Q: What does ML-r2SCAN+rVV10, without spin-orbit coupling, over all directions give for ZnMg6CaO8 (space group P4/mmm)?
A: The effective mass of electrons is 0.4 m_0.